Calculated results with some random noise added

crystal  case  theory  (0/−1) level relative to the valence band maximum [eV]
C-type scandium(III) oxide  F_{O}–Zr_{Sc} complex  approximate HSE06  5.64